Surrogate-model predictions

Crystal  Theory  Remark  Work of separation W_sep [J m⁻²]
Pm-3m TaIr3(110) on Cmcm La3TaO7(001)  surrogate r²SCAN+rVV10  this method failed a lab check: work of separation  2.83
Fd-3m CoCr2O4(111) on P2/c NiWO4(120)  surrogate r²SCAN+rVV10  -  1.37
MoO2(10-1) [P21/c]/Ag2F(10-10) [P-3m1] stack  surrogate r²SCAN+rVV10  -  0.76
Ti2O(0001) [P-3m1]/GeAsSe(001) [Pnna] stack  surrogate r²SCAN+rVV10  this method failed a lab check: work of separation  2.45
Pt2Si(101) [I4/mmm]/BaNbO3(110) [Pm-3m] stack  surrogate r²SCAN+rVV10  -  1.5
Co(110) [Fm-3m]/LaNi2(111) [Fd-3m] stack  surrogate r²SCAN+rVV10  -  2.93
InGaN2(100) [Pmc21] [wurtzite (11-20)]/BaTiO3(100) [P4mm] stack  surrogate r²SCAN+rVV10  -  2.62
Ta2N(0001) [P-31m]/IrO2(110) [P42/mnm] stack  surrogate r²SCAN+rVV10  -  5.35
Ru5Si3(010) [Pbam]/Zr2Ni(101) [I4/mcm] stack  surrogate r²SCAN+rVV10  -  4.68
P-421m BaSe3(100) on I41/amd TbVO4(100)  surrogate r²SCAN+rVV10  -  0.45
CoAl(110)/α-MoB-structured WB(112) interface  surrogate r²SCAN+rVV10  this method has passed no lab check, and failed one on pairs that react  3.95
Ge(110) [Fd-3m]/AgIn5Se8(001) [P-42m] stack  surrogate r²SCAN+rVV10  -  0.54
Be(0001)/Ti-terminated 211 MAX-structured Ti2AlN(0001) interface  surrogate r²SCAN+rVV10  this method has passed no lab check, and failed one on pairs that react  4.61
Cu(111)/ζ-Fe2N-structured V2C(111) interface  surrogate r²SCAN+rVV10  this method has passed no lab check, and failed one on pairs that react  3.16
LaRhO3(110) [Pnma]/SiS2(100) [Ibam] stack  surrogate r²SCAN+rVV10  -  0.72
Pm-3m Ni3Si(111) on P-3m1 MgI2(0001)  surrogate r²SCAN+rVV10  this method failed a lab check: work of separation  0.4